Estimates, from a fitted model

ML-estimated enthalpy of formation ΔH_f [eV/atom]
TiCu3S3, -0.75
Cs₃Eu₀.₀₄Nd₀.₉₆I₆ (Fm3̄m), -1.75
Fe3Os, 0.07
Zn₃S₄ (Fd3̄m), -0.80
YAs₃, -0.77
GeBIr, -0.21
Y₂In₁₇, -0.26
Er₄Sb₃, -1.12
Cs₂Zn₃S₄, -1.22
AgGdF₄, -3.27
CuAs2F12 (P-1), -2.14
Cr4Fe2S10Si, -0.80
Dy₃O₈PSr, -3.61
BaMoS₃, -1.49
YEu, -0.04
Ag3As5O9, -1.06